ML-r²SCAN+rVV10 gives a film of HoRh(110) (Pm3̄m) on SrCuAs(112̄0) (P6₃/mmc), lattice match 3 (remark: this method failed a lab check) an ideal work of separation (W_sep) of 1.9 J/m^2.
ML-r²SCAN+rVV10 predicts that a film of ZnRh₂O₄(100) (Fd3̄m) on InGaAs₂(100) (P4̄m2) [zincblende (110)] (remark: this method failed a lab check) has an ideal work of separation (W_sep) of 2.4 J/m^2.
ML-r²SCAN+rVV10 predicts that a film of LaOF(001) (P4/nmm) on Zn₂SnO₄(010) (Imma) [spinel (110)] (remark: this method failed a lab check) has an ideal work of separation (W_sep) of 1.9 J/m^2.
ML-r²SCAN+rVV10 predicts that a film of HfSe₂(0001) (P3̄m1) on ErNiSb(100) (F4̄3m) (remark: this method failed a lab check) has an ideal work of separation (W_sep) of 1.0 J/m^2.